Estimates, from a fitted model

For each compound: ML-estimated volume per atom [Å³]; ML-estimated enthalpy of formation ΔH_f [eV per atom]; ML-estimated linear thermal expansion coefficient [10⁻⁶ K⁻¹]; ML-estimated modulus of elasticity [GPa]
Sm0.85Y0.15N | 15.67 -1.8 9.0 244
SmCsSe2 | 33.3 -2.0 16.2 54
CrC6O5.8Se0.2 | 15.91 -0.78 11.0 28.4
Sr0.17La0.83Cd | 30.5 -0.36 15.3 48.1
CuH8InCl4C4 | 14.41 -0.31 26.0 13.6
H2C6Br2NF | 14.79 0.00 31.0 12.3
Pd4Mg8B | 17.39 -0.49 17.3 88
B0.85H0.15 | 7.76 -0.13 8.0 300
Ag5H3NOF3 | 12.66 -0.73 23.9 31.8
CsCd2Br3 | 34.9 -1.2 31.9 18.3
In2Ba2Te2O11 | 15.49 -2.0 8.4 105
CuAsF7 | 13.88 -2.1 21.0 26.2
CsAs6H6 (Pa-3) | 20.1 -0.01 27.5 16.9
Fe2MgAs2H6O12 (Pbca) | 10.14 -1.5 9.8 91
PrGa5O11F | 11.64 -2.4 7.6 171
BPt2 | 12.77 -0.21 8.3 165
Rb2TeO4 | 19.49 -1.6 27.5 37.8
ZrRb2Ba2S5 (C2/m) | 30.7 -2.0 18.6 47.6
AlCl2 | 27.9 -1.6 26.7 14.2
TaSiSn | 17.95 -0.28 9.4 227
Cu9PO | 12.14 -0.15 16.4 108
MnRbSe2O7 (R-3m) | 15.48 -1.4 22.7 48.9
ErSc3B4O12 | 10.64 -3.4 4.1 179
VSbPt2 | 16.48 -0.47 11.0 122